Estimates for ideal, clean interfaces

## AlGaAs₂(001) (P-4m2) [zincblende (100)] with a Ni₃N(0001) (P6₃22) overlayer
ML-predicted r2SCAN+rVV10 results
remark: this method failed a lab check: work of separation
work of separation per unit area: 2.37 J/m2

## WC(10-10) (P-6m2) with a Rh₂P(100) (Fm-3m) overlayer
ML-predicted r2SCAN+rVV10 results
work of separation per unit area: 5.09 J/m2

## CaZn₂P₂(0001) (P-3m1) with a TiSi₂(021) (Cmcm) overlayer
ML-predicted r2SCAN+rVV10 results
remark: this method failed a lab check: work of separation
work of separation per unit area: 1.14 J/m2

## MgSc₂S₄(100) (Fd-3m) with a WSi₂(001) (I4/mmm) overlayer
ML-predicted r2SCAN+rVV10 results
remark: this method failed a lab check: work of separation
work of separation per unit area: 1.14 J/m2